Approximate values from a learned model for known or invented materials:

ML-DFT-r2SCAN gives a single manganese impurity atom in bcc tantalum metal a ΔH_sol (elemental solute reference) of 0.27 eV. ML-r2SCANh predicts that Sn₂AgNa₃O₆ [C2/m] (remark: without LO-TO splitting) has a highest phonon wavenumber at q = 0 (without LO–TO splitting) of 585 cm^-1. ML-r2SCAN+rVV10 gives Pt₅PdSe₁₂ [C2/m] a predicted band gap of 0.00 eV. ML-DFT-r2SCAN gives Ge16PF31 [P1] a mean linear CTE at 300 K of 27.5 ×10⁻⁶ K⁻¹.